# Properties predicted by machine learning for known or invented materials

Calculations on a H_{i} center in In8AsP7 (space group Pm) with an ML model of the study of a defect (r2SCAN+rVV10, against HSE06's band edges) (remark: further charges may be stable) yield a defect's formation energy in mid-gap, under the growth that favours it of 1.6 eV.
Calculations on a Ti_{Ta} center in natrotantite (Na2Ta4O11) (defect formation energy minimized over growth conditions) with ML-r2SCAN with HSE06 band edges (remark: further charges may be stable) yield a formation energy with Fermi level in mid gap of 0.4 eV.
With ML-r2SCAN with HSE06 band edges, we obtain for Li on Be's site in Be2Si2AsP3 (space group C2) (in the growth that favours it most) (remark: further charges may be stable) a formation energy with Fermi level in mid gap of 1.1 eV.
With ML-r2SCAN+rVV10 with HSE06 band edges, we obtain for La on Ca's site in Ca4Bi2O (space group I4/mmm) (in the growth that favours it most) (remark: further charges may be stable) a formation energy with Fermi level in mid gap of -0.1 eV.
Calculations on a F_{Ga} center in ZrGa4O2F10 (space group P-1) (defect formation energy minimized over growth conditions) with ML-r2SCAN with HSE06 band edges (remark: further charges may be stable) yield a formation energy with Fermi level in mid gap of 2.9 eV.
Calculations on a F_{i} center in PbGaF5 (space group P2_12_12_1) (defect formation energy minimized over growth conditions) with ML-r2SCAN with HSE06 band edges (remark: further charges may be stable) yield a formation energy with Fermi level in mid gap of 0.5 eV.
With ML-r2SCAN with HSE06 band edges, we obtain for a N_{Se} center in CuMg2InSe4 (space group Cm) (defect formation energy minimized over growth conditions) (remark: further charges may be stable) a formation energy with Fermi level in mid gap of 2.5 eV.
With ML-r2SCAN with HSE06 band edges, we obtain for a Mg_{Cu} center in Cu2ZnGeS4 (space group I-4) (defect formation energy minimized over growth conditions) (remark: further charges may be stable) a formation energy with Fermi level in mid gap of 0.8 eV.